germanium-antimony-tellurium glass (45 at.% Ge, 36 at.% Sb and 19 at.% Te) / ML-r²SCAN with HSE06's shift (remark: a learned potential made the glass; this method failed a lab check) / estimated Tauc gap: 0.27 eV
germanium-arsenic-antimony-tellurium glass (37 at.% Ge, 32 at.% As, 11 at.% Sb and 20 at.% Te) / ML-r²SCAN with HSE06's shift (remark: a learned potential made the glass; this method failed a lab check) / estimated Tauc gap: 0.34 eV
Ta-doped SiO2 glass (3 cation % Ta) / ML-r²SCAN with HSE06's shift (remark: a learned potential made the glass; this method failed a lab check) / estimated Tauc gap: 6.88 eV
amorphous Ga15Ge29Se37Te19 / ML-r²SCAN with HSE06's shift (remark: a learned potential made the glass; this method failed a lab check) / estimated Tauc gap: 0.89 eV
Hf31P4.6O45.7N18.7 glass / ML-r²SCAN with HSE06's shift (remark: a learned potential made the glass; this method failed a lab check) / estimated Tauc gap: 3.85 eV
La12.1Bi10.6Al9.8Ta5.3O62.1 glass / ML-r²SCAN with HSE06's shift (remark: a learned potential made the glass; this method failed a lab check) / estimated Tauc gap: 3.89 eV
amorphous Ga62Sn38 oxide / ML-r²SCAN with HSE06's shift (remark: a learned potential made the glass; this method failed a lab check) / estimated Tauc gap: 2.67 eV
amorphous Ga18Sb19Se48Te15 / ML-r²SCAN with HSE06's shift (remark: a learned potential made the glass; this method failed a lab check) / estimated Tauc gap: 1.23 eV